Estimated by a model fitted to DFT

crystal	functional	remark	work of separation [J/m²]
I4/mcm Pt3Ge(101) on I4/mmm In(101)	ML-predicted r2SCAN+rVV10	-	2.5
monoclinic Ta6S(100) on a tetragonal ZnP2(001) substrate	ML-predicted r2SCAN+rVV10	this method failed a lab check: work of separation	1.85
I4/mmm MoSi2(110) on Fm-3m Na2S(111)	ML-predicted r2SCAN+rVV10	this method failed a lab check: work of separation	0.76
Fm-3m ScS(100) on F-43m GaP(110)	ML-predicted r2SCAN+rVV10	this method failed a lab check: work of separation	1.01